In$_{0.375}$Ga$_{0.625}$As$_{0.125}$P$_{0.875}$/InP, (001) orientation, at the in-plane lattice constant of GaAs was studied in ML-HSE06 + SOC (remark: this method failed a lab check), where its valence band offset (In$_{0.375}$Ga$_{0.625}$As$_{0.125}$P$_{0.875}$ relative to InP) equals -0.09 eV.
Al0.9375Ga0.0625As0.4375Sb0.5625/InP on AlAs0.25Sb0.75(110) was studied in ML-HSE06 + SOC (remark: this method failed a lab check), where its valence band offset (Al$_{0.9375}$Ga$_{0.0625}$As$_{0.4375}$Sb$_{0.5625}$ relative to InP) equals 0.39 eV.
Within ML-HSE06 + SOC, In0.5Ga0.5Sb/GaAs0.5Sb0.5 on InAs(001) (remark: this method failed a lab check) is found to have a valence band offset (In$_{0.5}$Ga$_{0.5}$Sb relative to GaAs$_{0.5}$Sb$_{0.5}$) of 0.29 eV.
Within ML-HSE06 + SOC, In$_{0.3125}$Ga$_{0.6875}$As$_{0.875}$P$_{0.125}$/AlGaSb (Al content 37.5%), (001) orientation, at the in-plane lattice constant of Al$_{0.5}$Ga$_{0.5}$As (remark: this method failed a lab check) is found to have a valence band offset (In$_{0.3125}$Ga$_{0.6875}$As$_{0.875}$P$_{0.125}$ relative to Al$_{0.375}$Ga$_{0.625}$Sb) of -0.92 eV.
Within ML-HSE06 + SOC, InAlN (In content 6.25%)/ZnO, (0001) orientation, at the in-plane lattice constant of GaN (remark: this method failed a lab check) is found to have a valence band offset (In$_{0.0625}$Al$_{0.9375}$N relative to ZnO) of -0.60 eV.
Within ML-HSE06 + SOC, SiGe (Ge content 15.625%)/SiGe (Ge content 78.125%), (001) orientation, at the in-plane lattice constant of GaAs (remark: this method failed a lab check) is found to have a valence band offset (Si$_{0.84375}$Ge$_{0.15625}$ relative to Si$_{0.21875}$Ge$_{0.78125}$) of -0.33 eV.
Within ML-HSE06 + SOC, Al0.6875Ga0.3125As0.5P0.5/Al0.9375Ga0.0625As on GaAs(001) (remark: this method failed a lab check) is found to have a valence band offset (Al$_{0.6875}$Ga$_{0.3125}$As$_{0.5}$P$_{0.5}$ relative to Al$_{0.9375}$Ga$_{0.0625}$As) of -0.02 eV.
AlGaN (Al content 18.75%)/In$_{0.3125}$Al$_{0.3125}$Ga$_{0.375}$N, (0001) orientation, at the in-plane lattice constant of AlN was studied in ML-HSE06 + SOC (remark: this method failed a lab check), where its valence band offset (Al$_{0.1875}$Ga$_{0.8125}$N relative to In$_{0.3125}$Al$_{0.3125}$Ga$_{0.375}$N) equals -0.35 eV.
Within ML-HSE06 + SOC, InAlAs (In content 43.75%)/ZnSe, (110) orientation, at the in-plane lattice constant of GaAs (remark: this method failed a lab check) is found to have a valence band offset (In$_{0.4375}$Al$_{0.5625}$As relative to ZnSe) of 0.91 eV.
Within ML-HSE06 + SOC, GaAsSb (Sb content 25%)/AlAsP (P content 37.5%), (110) orientation, at the in-plane lattice constant of InP (remark: this method failed a lab check) is found to have a valence band offset (GaAs$_{0.75}$Sb$_{0.25}$ relative to AlAs$_{0.625}$P$_{0.375}$) of 0.81 eV.
GaSb/In$_{0.625}$Ga$_{0.375}$As$_{0.8125}$Sb$_{0.1875}$, (110) orientation, at the in-plane lattice constant of GaAs$_{0.19}$P$_{0.81}$ was studied in ML-HSE06 + SOC (remark: this method failed a lab check), where its valence band offset (GaSb relative to In$_{0.625}$Ga$_{0.375}$As$_{0.8125}$Sb$_{0.1875}$) equals 0.59 eV.
In$_{0.1875}$Ga$_{0.8125}$As$_{0.1875}$P$_{0.8125}$/In$_{0.3125}$Al$_{0.6875}$As$_{0.25}$Sb$_{0.75}$, (110) orientation, at the in-plane lattice constant of InAs was studied in ML-HSE06 + SOC (remark: this method failed a lab check), where its valence band offset (In$_{0.1875}$Ga$_{0.8125}$As$_{0.1875}$P$_{0.8125}$ relative to In$_{0.3125}$Al$_{0.6875}$As$_{0.25}$Sb$_{0.75}$) equals -0.19 eV.
Within ML-HSE06 + SOC, In$_{0.125}$Al$_{0.375}$Ga$_{0.5}$N/AlGaN (Al content 31.25%), (0001) orientation, at the in-plane lattice constant of ZnO (remark: this method failed a lab check) is found to have a valence band offset (In$_{0.125}$Al$_{0.375}$Ga$_{0.5}$N relative to Al$_{0.3125}$Ga$_{0.6875}$N) of 0.00 eV.
In$_{0.1875}$Ga$_{0.8125}$As$_{0.625}$Sb$_{0.375}$/GaAsSb (Sb content 93.75%), (001) orientation, at the in-plane lattice constant of InP was studied in ML-HSE06 + SOC (remark: this method failed a lab check), where its valence band offset (In$_{0.1875}$Ga$_{0.8125}$As$_{0.625}$Sb$_{0.375}$ relative to GaAs$_{0.0625}$Sb$_{0.9375}$) equals -0.43 eV.
Within ML-HSE06 + SOC, In0.125Al0.875As0.25Sb0.75/Al0.3125Ga0.6875Sb on GaSb(110) (remark: this method failed a lab check) is found to have a valence band offset (In$_{0.125}$Al$_{0.875}$As$_{0.25}$Sb$_{0.75}$ relative to Al$_{0.3125}$Ga$_{0.6875}$Sb) of -0.38 eV.
Mg$_{0.375}$Cd$_{0.125}$Zn$_{0.5}$O/In$_{0.1875}$Al$_{0.125}$Ga$_{0.6875}$N, (0001) orientation, at the in-plane lattice constant of GaN was studied in ML-HSE06 + SOC (remark: this method failed a lab check), where its valence band offset (Mg$_{0.375}$Cd$_{0.125}$Zn$_{0.5}$O relative to In$_{0.1875}$Al$_{0.125}$Ga$_{0.6875}$N) equals -0.32 eV.